Machine-learning estimates, not calculations

ML-predicted HSE06 hybrid DFT predicts that a defect pair of a F-for-O substitution and a C-for-O substitution in hexagonal lanthanum sesquioxide has a binding energy (positive if they attract) (Fermi level at the conduction band's bottom) of 0.15 eV. surrogate HSE06 hybrid DFT gives a defect pair of a F interstitial defect and a Cr interstitial defect in elemental silicon-I a binding energy (positive if they attract) (Cr_i(+1) + F_i(+1) → Cr_i–F_i(+2)) of -0.07 eV. estimated HSE06 hybrid DFT predicts that a defect pair of a P-for-W substitution and a Be-for-W substitution in tungstenite (tungsten(IV) sulfide) (space group P63/mmc, #194) has a binding energy (positive if they attract) (Fermi level at the valence band's top) of 0.5 eV. ML-HSE06 hybrid DFT gives a defect pair of an Y-for-Al substitution and a S-for-N substitution in wurtzite aluminium nitride a binding energy (positive if they attract) (between neutral defects) of 0.17 eV. ML-predicted HSE06 hybrid DFT predicts that a defect pair of a H interstitial defect and a Te-for-O substitution in m-hafnium(IV) oxide has a binding energy (positive if they attract) (Te_O(0) + H_i(-1) → Te_O–H_i(-1)) of 0.54 eV. ML-HSE06 hybrid DFT predicts that a defect pair of a Cu interstitial defect and a La-for-Al substitution in theta-aluminum(III) oxide has a binding energy (positive if they attract) (Fermi level at mid-gap) of 0.31 eV. ML-HSE06 hybrid DFT predicts that Li on Ga's site next to P on Ga's site in wurtzite GaN (space group P63mc) has a binding energy (positive if they attract) (between neutral defects) of 6.39 eV. ML-HSE06 hybrid DFT gives a defect pair of a Sr-for-Zr substitution and a Na-for-Hf substitution in hafnium zirconate (space group Pc, #7) (ordered alloy structure) a binding energy (positive if they attract) (between neutral defects) of 1.18 eV. ML-estimated HSE06 hybrid DFT gives a defect pair of a Sn-for-Zr substitution and a Ga-for-Zr substitution in baddeleyite (zirconium(IV) oxide) a binding energy (positive if they attract) (Ga_Zr(+1) + Sn_Zr(0) → Ga_Zr–Sn_Zr(+1)) of 0.3 eV. ML-HSE06 hybrid DFT predicts that a defect pair of a P-for-O substitution and a Li-for-Si substitution in quartz (silicon(IV) oxide) (space group P3221, #154) has a binding energy (positive if they attract) (Li_Si(-3) + P_O(-1) → Li_Si–P_O(-4)) of -1.38 eV. ML-predicted HSE06 hybrid DFT gives a defect pair of a Ni-for-In substitution and a Lu-for-In substitution in zinc-blende indium monophosphide (space group F-43m, #216) a binding energy (positive if they attract) (Lu_In(0) + Ni_In(+1) → Lu_In–Ni_In(+1)) of 0.05 eV. ML-estimated HSE06 hybrid DFT predicts that a defect pair of a S-for-O substitution and a P-for-O substitution in c-diindium trioxide has a binding energy (positive if they attract) (between neutral defects) of 0.54 eV. surrogate HSE06 hybrid DFT predicts that a defect pair of a Fe interstitial defect and an Al-for-Ga substitution in beta-gallium sesquioxide (space group C2/m, #12) has a binding energy (positive if they attract) (Fermi level at mid-gap) of -0.06 eV. ML-HSE06 hybrid DFT gives a defect pair of a Zr-for-Mg substitution and a Ni-for-Mg substitution in periclase (magnesium monoxide) a binding energy (positive if they attract) (between neutral defects) of 1.19 eV. surrogate HSE06 hybrid DFT gives a defect pair of a Fe interstitial defect and a Nb-for-Ge substitution in alpha-quartz germanium(IV) oxide (space group P3121, #152) a binding energy (positive if they attract) (between neutral defects) of 0.45 eV. ML-predicted HSE06 hybrid DFT predicts that a defect pair of a N interstitial defect and a Sb-for-Si substitution in zinc-blende SiGe (ordered alloy structure) has a binding energy (positive if they attract) (Sb_Si(+1) + N_i(-1) → Sb_Si–N_i(0)) of 0.5 eV. ML-predicted HSE06 hybrid DFT gives a defect pair of a Co interstitial defect and an In-for-C substitution in 4H-carborundum (space group P63mc, #186) a binding energy (positive if they attract) (Fermi level at the conduction band's bottom) of 0.37 eV. ML-predicted HSE06 hybrid DFT predicts that a defect pair of a Mg-for-Si substitution and a F-for-O substitution in zircon-type hafnium(IV) silicate has a binding energy (positive if they attract) (Fermi level at the conduction band's bottom) of -0.57 eV. ML-predicted HSE06 hybrid DFT gives Ca on Be's site next to Zn on Be's site in wurtzite BeO (space group P63mc) a binding energy (positive if they attract) (Ca_Be(0) + Zn_Be(0) → Ca_Be–Zn_Be(0)) of 0.01 eV. surrogate HSE06 hybrid DFT predicts that a defect pair of a F-for-Sb substitution and a F-for-Sb substitution in zinc-blende gallium(III) antimonide has a binding energy (positive if they attract) (F_Sb(0) + F_Sb(0) → F_Sb–F_Sb(0)) of 1.16 eV. estimated HSE06 hybrid DFT predicts that a defect pair of a Cr interstitial defect and a N vacancy in beta-trisilicon tetranitride has a binding energy (positive if they attract) (v_N(-1) + Cr_i(+1) → v_N–Cr_i(0)) of 3.62 eV. surrogate HSE06 hybrid DFT predicts that a defect pair of an O-for-Se substitution and a La-for-W substitution in 2H-tungsten(IV) selenide has a binding energy (positive if they attract) (Fermi level at the conduction band's bottom) of 0.86 eV. ML-estimated HSE06 hybrid DFT gives Ag on Ti's site next to La on Ti's site in anatase TiO2 (space group I41/amd) a binding energy (positive if they attract) (Ag_Ti(0) + La_Ti(-1) → Ag_Ti–La_Ti(-1)) of 0.45 eV. ML-HSE06 hybrid DFT predicts that P on S's site next to Sn on Zn's site in zinc-blende ZnS (space group F-43m) has a binding energy (positive if they attract) (P_S(-1) + Sn_Zn(+2) → P_S–Sn_Zn(+1)) of 1.65 eV.